{"compound": "Sn2 Y3 Zn4", "space_group": "C2/m, no. 12", "method": "ML-DFT-r2SCAN", "reflectance (633 nm) [%]": 52.0}
{"compound": "Al2 Ca3 Sn4", "space_group": "C2/m, no. 12", "method": "ML-DFT-r2SCAN", "reflectance (633 nm) [%]": 51.4}
{"compound": "YPt2Zn5", "space_group": "Immm", "method": "ML-DFT-r2SCAN", "reflectance (633 nm) [%]": 72.1}
{"compound": "As1 Ni2 Si1 Zr2", "space_group": "P-4m2, no. 115", "method": "ML-DFT-r2SCAN", "reflectance (633 nm) [%]": 46.7}
{"compound": "Ag3 Hf2 Zn4", "space_group": "C2/m, no. 12", "method": "ML-DFT-r2SCAN", "reflectance (633 nm) [%]": 56.8}
{"compound": "MgSn3Pd4Au", "space_group": "R-3m", "method": "ML-DFT-r2SCAN", "reflectance (633 nm) [%]": 60.7}
{"compound": "Ba1 In2 Pd2", "space_group": "I4/mmm, no. 139", "method": "ML-DFT-r2SCAN", "reflectance (633 nm) [%]": 70.9}
{"compound": "As1 Ni2", "space_group": "P-62m, no. 189", "method": "ML-DFT-r2SCAN", "reflectance (633 nm) [%]": 54.4}